Surrogate-model predictions

## Imma BaAg2(112) on P6/mmm HfB2(10-11)
ML-estimated r²SCAN+rVV10 results
interfacial work of separation: 1.96 J m⁻²

## Im-3m Fe(100) on Pbcn FeAl3Si2(001)
ML-estimated r²SCAN+rVV10 results
interfacial work of separation: 4.17 J m⁻²